Estimates, from a fitted model

# ML-estimated band gap [eV]; ML-estimated incompressibility [GPa]; ML-estimated Debye characteristic temperature [K]; ML-estimated heat of formation [eV atom⁻¹]; ML-estimated melting point [kelvins]
Te8Al2O5(PO4)4, 3.62 40.2 306 -1.81 1000
CsPb0.4Sn0.6I3, 1.31 14.6 115 -1.05 780
Gd2FeS4, 1.33 76 286 -1.80 1800
Mg0.95Cd0.05Te0.6Se0.35S0.05, 3.10 44.7 218 -1.20 1400
TlTe0.25Se0.75, 0.64 24.5 123 -0.28 800
RbErN4O12, 4.46 24.7 248 -0.98 670
Ce1.6Bi0.4SO2, 1.77 97 314 -3.05 2200
Zn0.36Mg0.64Ga2O4, 4.90 189 582 -2.41 2000
Zn2V1.94P0.06O7 (No. 15), 2.62 58 388 -2.17 1100
BaPbFe4O8, 2.22 90 335 -1.86 1700
BaTa2P2O11, 4.03 64 399 -2.97 1800
Li2HgGeSe4, 1.72 39.0 203 -0.73 970
Ga3GeSb3S14, 2.45 22.6 229 -0.49 950
Tl2Si2O7, 3.31 125 362 -2.00 1400
Ga6Te10Pb0.8Si0.2, 1.08 30.1 179 -0.47 1000
Ba8Re2Mo3O24, 2.69 67 277 -2.65 1500